Surrogate-model predictions

Compound & Space group & System & Theory & Remark & Result \\
\hline
wurtzite GaN & P63mc & Al replacing a Ga atom next to a Cu interstitial & ML-HSE06 & shallow levels aren't counted & +2/+1 ionization level above the VBM 0.58 eV \\
corundum (Al2O3) & - & oxygen vacancy next to interstitial chromium & surrogate HSE06 & shallow levels aren't counted & transition level above valence band (+2/+1) 3.7 eV \\
diamond & - & Sc at a site normally held by C paired with the O-on-C substitution at nearest-neighbour distance & ML-HSE06 & shallow levels aren't counted & 0/-1 level, VBM-referenced 2.81 eV \\
wurtzite AlN & P63mc & complex of Cl substituting for N and interstitial N & ML-HSE06 & shallow levels aren't counted & +1/-1 thermodynamic level (from VBM) 4 eV \\
4H-SiC & - & Mn_i-O_i complex & ML-estimated HSE06 & shallow levels aren't counted & location of ε(0/-1) above the valence band edge 2.41 eV \\
cubic Sc2O3 & - & C_O-Lu_Sc complex & ML-estimated HSE06 & shallow levels aren't counted & E(+4/+3) − E_VBM 2.71 eV \\
c-In2O3 & - & Fe_i interstitial beside a F interstitial & surrogate HSE06 & shallow levels aren't counted & energy of the +1/0 transition above the valence band top 2.24 eV \\
zinc-blende SiGe & - & nearest-neighbour pair of an extra F atom between lattice sites and interstitial Ni, an ordered alloy & estimated HSE06 & shallow levels aren't counted & ε(0/-1) − E_V 0.42 eV \\
CaF2 & Fm-3m & O_F-Se_F pair & estimated HSE06 & shallow levels aren't counted & E(0/-1) − E_VBM 4.96 eV \\
wurtzite ZnO & - & F on O's site next to P on O's site & estimated HSE06 & shallow levels aren't counted & +2/+1 ionization level above the VBM 0.63 eV \\
bulk 2H-MoS2 & - & Se at a site normally held by S as a nearest neighbour of one Li atom in place of a host Mo atom & ML-predicted HSE06 & shallow levels aren't counted & thermodynamic charge transition level (0/-1) from the valence band 0.26 eV \\
rhombohedral LaAlO3 & R-3c & nearest-neighbor pair of In substituting for La and a B_La substitution & surrogate HSE06 & shallow levels aren't counted & +2/+1 ionization level above the VBM 0.37 eV \\
orthorhombic Si2N2O & - & nearest-neighbor pair of a N vacancy and a S_N substitution & ML-estimated HSE06 & shallow levels aren't counted & -1/-2 level relative to the VBM 5.78 eV \\
monoclinic HfO2 & - & P_Hf-W_Hf complex & estimated HSE06 & shallow levels aren't counted & ε(-3/-4) above the valence band maximum 5.45 eV \\
rutile SnO2 & - & one Ge atom in place of a host Sn atom as a nearest neighbour of Ca substituting for Sn & surrogate HSE06 & shallow levels aren't counted & transition level above valence band (0/-1) 0.97 eV \\
hexagonal La2O3 & P-3m1 & P at a site normally held by La adjacent to Zn occupying one La site & estimated HSE06 & shallow levels aren't counted & E(+1/-1) − E_VBM 3.87 eV \\
zinc-blende ZnSe & F-43m & Ge occupying one Zn site and Ge substituting for Zn on neighbouring sites & surrogate HSE06 & shallow levels aren't counted & ε(+2/0) above the valence band maximum 1.46 eV \\
β-Si3N4 & - & Hf_Si-Zr_Si pair & ML-predicted HSE06 & shallow levels aren't counted & transition level above valence band (+1/0) 0.04 eV \\
alpha-SnO & - & P on Sn's site next to a vacancy of Sn & estimated HSE06 & shallow levels aren't counted & E(0/-1) − E_VBM 0.04 eV \\
monoclinic ZrO2 & - & Mo_Zr-V_Zr pair & ML-predicted HSE06 & shallow levels aren't counted & ε(+1/-2) referenced to the valence band edge 1.55 eV \\
HfZrO4 & Pc & P occupying one Hf site as a nearest neighbour of Re at a site normally held by Hf, an ordered alloy & ML-HSE06 & shallow levels aren't counted & transition level above valence band (-1/-2) 4.65 eV \\
zinc-blende GaSb & - & Sn_Ga-W_Ga pair & ML-estimated HSE06 & shallow levels aren't counted & transition level above valence band (+2/+1) 0.34 eV \\
diamond cubic Si & - & vacancy of Si next to interstitial K & estimated HSE06 & shallow levels aren't counted & transition level above valence band (0/-1) 0.69 eV \\
zinc-blende InP & F-43m & Na_In-Te_P complex & ML-estimated HSE06 & shallow levels aren't counted & E(0/-1) − E_VBM 0.13 eV \\